These calculated values have been blurred a little, so none is exact

approximate HSE run on diamond cubic Si (Fd-3m), In–Cu defect pair (In(Si)–Cu(i)) (remark: at or just beyond a band edge in HSE06) finished: transition level above valence band (+1/0) = 0.33 eV
approximate HSE run on wurtzite AlN (P63mc), S–S defect pair (SN–SN) finished: transition level above valence band (+2/+1) = 4.93 eV
approximate HSE run on corundum (Al2O3), C–Ge defect pair (CO–GeAl) (remark: C_O–Ge_Al(+3) has rearranged away from the named sites) finished: transition level above valence band (+3/+1) = 2.57 eV
approximate HSE run on low quartz (SiO2), interstitial K atom (K(i)) (remark: the host may rearrange around K_i(-1)) finished: transition level above valence band (+1/-1) = 6.43 eV